Machine-learning estimates, not calculations

RuAl(110) on WSi2(101) (molybdenum disilicide structure) / surrogate r2SCAN+rVV10 (remark: this method has passed no lab check, and failed one on pairs that react) / work of separation (WoS) 4 J m-2
tetragonal BaAl$_2$Te$_4$(100) with a cubic LaP(100) overlayer / surrogate r2SCAN+rVV10 / work of interfacial separation 0.3 J m-2
hexagonal AuSn(0001) with a cubic ZrRh$_3$(100) overlayer / surrogate r2SCAN+rVV10 / work of interfacial separation 3.3 J m-2
rhombohedral KYS$_2$(10$\bar{1}$1) with a hexagonal Ti$_2$AlC(0001) overlayer / surrogate r2SCAN+rVV10 (remark: this method failed a lab check: work of separation) / work of interfacial separation 1.5 J m-2
orthorhombic CuTe(001) with a rhombohedral Zr$_3$O(11$\bar{2}$3) overlayer / surrogate r2SCAN+rVV10 / work of interfacial separation 1.9 J m-2
W(110) on Li2O(111) (antifluorite structure) / surrogate r2SCAN+rVV10 (remark: this method failed a lab check: a work of adhesion's change between two substrates) / work of separation (WoS) 0.5 J m-2
Pnma GdGaO3(100) on Pnma LaCrO3(001) / surrogate r2SCAN+rVV10 / work of interfacial separation 3.2 J m-2
tetragonal W$_2$B(001) with a cubic TiRu(100) overlayer / surrogate r2SCAN+rVV10 / work of interfacial separation 5.4 J m-2